Machine-learning estimates, not calculations

Task: estimate the estimated r2SCAN+rVV10 result for TaTe4(110)/trigonal Pr2O3(01-11) (remark: this method failed a lab check: work of separation).
Answer: ideal work of separation 0.7 J m-2

Q: What does estimated r2SCAN+rVV10 give for orthorhombic CaSnO3(001)/tetragonal BaTiO3(110)?
A: The ideal work of separation is 2.9 J m-2.